These calculated values have been blurred a little, so none is exact

We ran approximate r2SCAN on the +1 state of the interstitial Br atom in C (Fd-3m) (diamond-cubic) and found that its diffusion barrier (in all three dimensions) is 5.68 eV. When the C_Ga-V_Ga complex in hexagonal GaN is calculated with approximate HSE06, the 0/-1 thermodynamic level (from VBM) is 1.6 eV. When a nearest-neighbor pair of interstitial fluorine and silicon substituting for gallium in crystalline InGaZnO4, with Ga and Zn ordered in rows is calculated with approximate HSE06 (remark: Si_Ga–F_i(0) can rearrange into a lower defect; Si_Ga–F_i can rearrange into a lower defect; F_i can rearrange into a lower defect), the pair binding energy (Si_Ga(+1) + F_i(-1) → Si_Ga–F_i(0)) is 0.45 eV. When the Ga_Ge-S_Ge complex in germanium is calculated with approximate HSE06, the 0/-1 thermodynamic level (from VBM) is 0.51 eV. When the Zr_Al-Zr_Al pair in 2H-AlN is calculated with approximate HSE06, the ε(-1/-2) − E_V is 5.35 eV. When a Sn atom occupying a Ge site next to interstitial H in SiGe, ordered as zinc blende (the real alloy is random) is calculated with approximate HSE06 (remark: Sn_Ge(0) can rearrange into a lower defect), the stabilization energy of the pair in Sn_Ge(0) + H_i(-1) → Sn_Ge–H_i(-1) is -0.02 eV. When magnesium in place of one hafnium atom beside a F_O substitution in HfZrO4 (Pc) (an ordered alloy) is calculated with approximate HSE06, the binding energy (positive if they attract) (F_O(+1) + Mg_Hf(-2) → F_O–Mg_Hf(-1)) is 1.04 eV. When Au on Si's site next to C on Si's site in silicon is calculated with approximate HSE06, the (0/-1) level measured from the valence band maximum is 1.01 eV. We ran approximate HSE06 on magnesium on the hafnium site paired with a Sc_Hf substitution in monoclinic HfO2 (remark: the host may rearrange around Mg_Hf–Sc_Hf(+1)) and found that its transition level above valence band (+1/0) is 0.05 eV. We ran approximate HSE06 on the O_As-Si_As pair in zinc-blende GaAs (remark: the host may rearrange around O_As–Si_As(-2)) and found that its transition level above valence band (0/-2) is 1.13 eV. When the +1 state of interstitially diffusing K in AlAs (F-43m) (zinc-blende) is calculated with approximate r2SCAN, the migration barrier (in all three dimensions) is 0.98 eV. We ran approximate HSE06 on the Be-on-Si substitution next to substitutional F on the C site in 4H-SiC (P63mc) and found that its binding energy at E_F = the valence band's top is 3.41 eV. We ran approximate HSE06 on Cl in place of one O atom next to a Zn_Al substitution in α-Al2O3 and found that its +1/0 charge-state transition energy above the VBM is 0.01 eV. When a complex of the N-on-O substitution and the Mg-on-Ti substitution at nearest-neighbour separation in anatase TiO2 (I41/amd) is calculated with approximate HSE06, the neutral complex dissociation energy is 2.75 eV. When interstitially diffusing Mo [+2] in bixbyite Y2O3 (unpaired electrons: 2) is calculated with approximate HSE06 (remark: If the spin changes on the way, to 4 unpaired electrons, the barrier in r2SCAN could be as low as 2.21 eV; If the spin changes on the way, to 4 unpaired electrons, the barrier in HSE06 could be as low as 2.28 eV), the migration energy (in all three dimensions) is 2.65 eV. We ran approximate HSE06 on one Se atom in place of a host S atom and the H_i defect on neighbouring sites in 2H-MoS2 and found that its defect-pair binding energy for Se_S(0) + H_i(0) → Se_S–H_i(0) is -0.22 eV. When the Al_Zn-V_Zn pair in zinc-blende ZnS is calculated with approximate HSE06 (remark: the host may rearrange around Al_Zn–v_Zn(+1)), the transition level above valence band (+1/-1) is 0.62 eV. When the nearest-neighbour pair of the V_P defect and a vacancy left by a missing In atom in zinc-blende InP is calculated with approximate HSE06 (remark: v_In(0) can rearrange into a lower defect; the host may rearrange around v_In(0); v_In can rearrange into a lower defect), the binding energy for v_In(0) + v_P(+1) → v_In–v_P(+1) is 2.24 eV. When Cl_i with charge +1 in Ga2O3 (C2/m) (β-phase) is calculated with approximate r2SCAN, the energy barrier for diffusion (excluding formation) (along [0 1 0]) is 0.07 eV. We ran approximate HSE06 on a complex of substitutional O on the F sublattice and a F vacancy in CaF2 (Fm-3m) (remark: the host may rearrange around O_F–v_F(+2)) and found that its +2/+1 level relative to the VBM is 1.78 eV. We ran approximate HSE06 on N on O's site next to a vacancy of O in α-SnO (P4/nmm) and found that its defect-pair binding energy for N_O(-1) + v_O(0) → N_O–v_O(-1) is 0.28 eV. When the nearest-neighbour configuration of Y occupying one Zr site and a single La atom replacing Zr in monoclinic ZrO2 (P21/c) is calculated with approximate HSE06, the complex binding energy, La_Zr(0) + Y_Zr(0) → La_Zr–Y_Zr(0) is 0.78 eV. We ran approximate r2SCAN on interstitial Mo atoms in charge state +3 in zinc-blende ZnSe (unpaired electrons: 3) and found that its migration barrier (in all three dimensions) is 1.26 eV. We ran approximate DFT-r2SCAN on vacancy-mediated vanadium diffusion on the platinum sublattice in fcc platinum (remark: In r2SCAN the guest polarises the host, so that the supercell has 14 Bohr magnetons at the lowest form, and 4 at the saddle) and found that its migration barrier (in all three dimensions) is 0.96 eV.